Surrogate-model predictions

Hf0.5Zr0.5O2 in hafnia's polar orthorhombic form, with Hf and Zr in alternate (001) planes, complex of interstitial Cr and the Ti_Hf substitutional defect at nearest-neighbour separation | ML-estimated HSE06 (remark: shallow levels aren't counted) | -1/-2 level below the conduction band minimum: 0.67 eV
HfO2 [Pca21], Ta_Hf-Ti_Hf complex | ML-estimated HSE06 (remark: shallow levels aren't counted) | charge transition level (+1/0) below the conduction band minimum: 2.52 eV
α-quartz GeO₂ [P3₁21, no. 152], defect pair of an interstitial vanadium atom and a Ti-on-Ge substitution | ML-estimated hybrid DFT (HSE06) (remark: shallow levels aren't counted) | (+/2+) CTL below the CBM: 2.39 eV